# Learned estimates of DFT results for possibly hypothetical materials (not simulated directly)

| formula | space group | functional | formation energy per atom [eV atom⁻¹] |
|---|---|---|---|
| orthorhombic Cd2Al2Rb2SiSeS7 | Pmn21, no. 31 | ML-r2SCAN | -1.16 |
| tetragonal ZnAgPd2 | P4/mmm, no. 123 | ML-r2SCAN | -0.36 |